Neural-network predictions for known or invented materials.

ML-DFT (r2SCAN) run on La2Rh5Al5 in Pmmm finished: modulus of rigidity = 66 GPa
ML-DFT (r2SCAN) run on SrGaAsO5 in C2/c finished: ion-clamped dielectric constant = 3.50
ML-DFT (r2SCAN) run on amorphous Al21.5Si16.9O53N8.6 (remark: a learned potential made the glass) finished: estimated Eg (with band tails) = 3.71 eV
ML-r2SCAN+rVV10 run on RuCSe in P2_13 finished: isotopically pure average lattice thermal conductivity at 300 K (r2SCAN, BTE) = 29.5 W/mK
ML-r2SCAN+rVV10 run on HfZr2Sc6O15 in R-3, (0001) face finished: ionization potential (IP) = 6.87 eV
ML-hybrid DFT (HSE06) run on zirconyl carbonate (ZrO(CO3)) in Pbcm finished: ΔEf = -2.43 eV per atom
ML-r2SCAN+rVV10 with HSE06 band edges run on KTbS2 in R-3m, F substituting for S, at the defect's most favorable μ limit (remark: further charges may be stable) finished: defect formation energy at mid-gap = -0.30 eV
ML-r2SCAN+U and HSE06 run on potassium tetrafluoroferrate(III) (KFeF4) in Cmcm finished: ion-clamped dielectric constant = 2.19
ML-r2SCAN+rVV10 run on RbTcS4 in Pbcn finished: modulus of rigidity = 7.4 GPa
ML-r2SCAN+rVV10 run on NbO2 homobilayer (parent space group 160) (remark: this method failed a lab check) finished: energy per unit area required to separate the layers = 0.411 J m-2
ML-r2SCAN+rVV10 with HSE06 band edges run on monolayer Bi2Se3 contacted by TiTe2 (remark: this method failed a lab check) finished: Schottky barrier Φn = -0.37 eV
ML-r2SCAN+rVV10 run on amorphous Ta17.9Ti8.5Si2.1Hf1.8O69.7 (remark: a learned potential made the glass) finished: Young's modulus of elasticity = 97 GPa